ML-r2SCAN+rVV10 gives amorphous tellurium titanium yttrium boron oxynitride (Te0.35Ti0.33Y0.22B0.1O1.338N0.335) (remark: a learned potential made the glass) a modulus of elasticity of 84 GPa. ML-HSE06 predicts that TlV3Cd3RuO14 (P-1, No. 2) has a high-frequency dielectric constant ε∞ of 4.54.